Hf3Ge2Sb4 (space group Pnma); ML-DFT-HSE06; predicted band gap Eg 0.00 eV
Pb₁₁ZnSn₄Te₁₆ (space group P1); ML-HSEsol; predicted band gap Eg 0.62 eV
Th2ZnGa4Cu3O14 (space group Pm); ML-DFT-HSE06; predicted band gap Eg 3.50 eV
SrSb₂AuS₄ (space group R3); ML-DFT-HSE06; predicted band gap Eg 0.87 eV
YGaW2O9 (space group R3m); ML-DFT-HSE06; predicted band gap Eg 5.55 eV
ScAsSe₃ (space group P2₁/m); ML-DD-RSH-CAM with spin-orbit coupling; predicted band gap Eg 1.16 eV
K₅Sr₄Pa₅Tc₄O₂₇ (space group P4/mmm); ML-DFT-HSE06; predicted band gap Eg 2.78 eV
BaEu₂F₈ (space group Amm2); ML-DFT-HSE06; predicted band gap Eg 4.88 eV
Sc3Br7Cl (space group Cm); ML-HSEsol; predicted band gap Eg 0.63 eV
Rb2MnHg3Sb3P (space group Cmc21); ML-DFT-HSE06; predicted band gap Eg 0.31 eV
NaCo₅S₈ (space group C2/m); ML-DFT-HSE06; predicted band gap Eg 1.07 eV
NaLiGa₂H₈ (space group Pmm2); ML-DFT-HSE06; predicted band gap Eg 5.72 eV
SrCaGaSb₂ (space group C2/m); ML-DFT-HSE06; predicted band gap Eg 0.00 eV
Nd₄PdO₇ (space group P1̄); ML-DFT-HSE06 (remark: 4f levels left out); predicted band gap Eg 2.61 eV
HfP₂Se₆ (space group R3); ML-DFT-HSE06; predicted band gap Eg 2.45 eV
NbPd₅₈Se₁₃ (space group Cmcm); ML-DFT-HSE06; predicted band gap Eg 0.00 eV
NaSr₁₂Ni₁₁Sc₁₂Se₃₆ (space group Imm2); ML-DFT-HSE06; predicted band gap Eg 0.77 eV
Hg2F5 (space group P-1); ML-DFT-HSE06; predicted band gap Eg 1.22 eV
KBiTeS (space group P21/c); ML-DFT-HSE06; predicted band gap Eg 1.70 eV
AuAlO₃ (space group P2/c); ML-PBE0; predicted band gap Eg 3.72 eV
Cs₃Sr₂PaPoPbO₉ (space group Cm); ML-DFT-HSE06; predicted band gap Eg 3.04 eV
Ni₂CrSe₄ (space group Imma); ML-DFT-HSE06; predicted band gap Eg 0.00 eV
Cs₃H₉SBr (space group P2₁/m); ML-DFT-HSE06; predicted band gap Eg 5.02 eV
Ca₁₆Cd₁₆PdPtO₃₂ (space group C2); ML-DFT-HSE06; predicted band gap Eg 1.85 eV
Li2PaMo2O10 (space group P-1); ML-DFT-HSE06; predicted band gap Eg 3.39 eV
InTa₃(PO₄)₆ (space group Pc); ML-DFT-HSE06; predicted band gap Eg 5.36 eV
Ba2SrCa3Te3O3 (space group C2); ML-DFT-HSE06; predicted band gap Eg 2.76 eV
SrGa₂Te₂Se₂ (space group P3); ML-DFT-HSE06; predicted band gap Eg 2.26 eV
ordered K₀.₃₇₅Rb₀.₆₂₅Br (space group R3̄m); ML-DFT-HSE06; predicted band gap Eg 5.59 eV
W2MoSe4S2 (space group Cmc21); ML-DFT-HSE06; predicted band gap Eg 1.33 eV
La2Ti2SiO9 (space group P21/c); ML-DFT-HSE06; predicted band gap Eg 4.55 eV
LiNbMg7Sn3O16 (space group P2); ML-DFT-HSE06; predicted band gap Eg 5.03 eV